trigonal Cd2NbCl6 (P-31m, #162) by ML-r2SCAN+rVV10 -> cohesive energy of the solid 3.28 eV/atom
Pt5Co (P-62m) by ML-r2SCAN meta-GGA -> cohesive energy of the solid 5.52 eV/atom
orthorhombic CsLu2CuS4 (Cmcm, #63) by ML-r2SCAN shifted to the HSE06 gap -> refractive index at 589 nm 2.55
AgAuGe4 (P4/mmm) by ML-r2SCAN meta-GGA -> R(633 nm) 75.1 %